Surrogate-model predictions for known or invented materials.

With ML-r2SCAN+rVV10, we obtain for R-3m PdCoO2(0001) on Fd-3m C(100) (remark: this method failed a lab check) a work of separation of 5.03 J m-2.
Calculations on a hexagonal Ru (10-10)/cubic GaP (110) stack with ML-r2SCAN+rVV10 (remark: this method failed a lab check) yield a work of separation of 3.31 J m-2.
Calculations on a fluorite CaF2 (111)/grossite CaAl4O7 (100) stack with ML-r2SCAN+rVV10 (remark: this method failed a lab check) yield a work of separation of 0.86 J m-2.
With ML-r2SCAN+rVV10, we obtain for a rhombohedral NdAlO3 (01-12)/tetragonal AlGaAs2 (112) [zincblende (110)] stack (remark: this method failed a lab check) a work of separation of 1.66 J m-2.